Estimates, from a fitted model

For each compound: ML-estimated Debye temperature θ_D [K]; ML-estimated enthalpy of formation ΔH_f [eV per atom]
Pr0.98Sb0.81Te0.9075Se0.3025, 222 -1.41
Mg2.98Y0.02Sb2 (No. 164), 227 -0.49
NbY2B2 (No. 9), 395 -0.52
Ni7Co3Y8, 257 -0.34
TeIr2Si2, 269 -0.54
Sc3SiO2, 612 -2.50
TiNiP2, 553 -0.88
CrCoSiRu, 411 -0.35